{"formula": "cubic RbI(100) with a cubic MgO(100) overlayer", "xc": "ML-r²SCAN+rVV10", "interfacial dipole [eV]": 0.2}
{"formula": "orthorhombic Ba₂ZnSb₂(010) with a monoclinic ZrS₃(001) overlayer", "xc": "ML-r²SCAN+rVV10", "interfacial dipole [eV]": 2.0}
{"formula": "tetragonal InGaP₂(100) [zincblende (110)] with a hexagonal TaB₂(0001) overlayer", "xc": "ML-r²SCAN+rVV10", "interfacial dipole [eV]": 0.4}
{"formula": "cubic LaP(100) with an orthorhombic CaBr₂(110) overlayer", "xc": "ML-r²SCAN+rVV10", "interfacial dipole [eV]": 0.8}
{"formula": "hexagonal CdS(112̄0) with a cubic La₂O₃(110) overlayer", "xc": "ML-r²SCAN+rVV10", "interfacial dipole [eV]": -2.2}
{"formula": "rhombohedral Bi₂Te₂S(0001) with an orthorhombic GeAsSe(001) overlayer", "xc": "ML-r²SCAN+rVV10", "interfacial dipole [eV]": 0.0}
{"formula": "Fm-3m Ca(111) on C2/c Y2SiO5(10-1)", "xc": "ML-r²SCAN+rVV10", "interfacial dipole [eV]": 0.6}
{"formula": "hexagonal WS₂(0001) with a cubic Cu₃Au(110) overlayer", "xc": "ML-r²SCAN+rVV10", "interfacial dipole [eV]": 0.1}